compound  symmetry  method  electron band mass [m_e]
trigonal LiTlOsCl<sub>6</sub>  P-31c, #163  ML-r²SCAN+rVV10  11.7
tetragonal Cs<sub>2</sub>K<sub>3</sub>GdSiCl<sub>12</sub>  I4/mmm, #139  ML-r²SCAN+rVV10  9.0
orthorhombic C<sub>8</sub>K<sub>12</sub>Li<sub>2</sub>N<sub>2</sub>O<sub>13</sub>  Amm2, #38  ML-r²SCAN+rVV10  2.46
orthorhombic TlLiBr<sub>4</sub>  Pnma, #62  ML-r²SCAN+rVV10  0.57
triclinic MgBeIn<sub>2</sub>Te<sub>5</sub>Se<sub>2</sub>  P-1, #2  ML-DFT-r2SCAN  0.45
hexagonal MgZnBeO<sub>3</sub>  P6<sub>3</sub>22, #182  ML-DFT-r2SCAN  0.40
trigonal GeSi<sub>2</sub>As  P-3m1, #164  ML-r²SCAN+rVV10  0.32
monoclinic KLi<sub>2</sub>AlSi<sub>4</sub>O<sub>10</sub>F<sub>2</sub>  C2, #5  ML-r²SCAN+rVV10  0.55
monoclinic C<sub>16</sub>H<sub>14</sub>F<sub>3</sub>N<sub>5</sub>O  P2<sub>1</sub>, #4  ML-r²SCAN+rVV10  7.9
monoclinic ordered In<sub>0.5</sub>Ga<sub>0.5</sub>F<sub>2</sub>  Cc, #9  ML-DFT-r2SCAN  0.72
Cs5RbY3NbTe10  I-42m  ML-r²SCAN+rVV10  1.18
triclinic C<sub>12</sub>H<sub>12</sub>N<sub>4</sub>O<sub>4</sub>Zn  P-1, #2  ML-r²SCAN+rVV10  7.4
tetragonal ordered Mg<sub>0.5</sub>Zn<sub>0.5</sub>Te  P-4m2, #115  ML-r²SCAN+rVV10  0.171
triclinic Ca<sub>3</sub>Fe<sub>4</sub>N<sub>6</sub>  P-1, #2  ML-r²SCAN, without spin-orbit coupling, over all directions  4.8
orthorhombic K<sub>2</sub>GaAs<sub>2</sub>  Cmcm, #63  ML-r²SCAN+rVV10  0.69
Mg2LaTaO6  P-1  ML-DFT-r2SCAN  2.23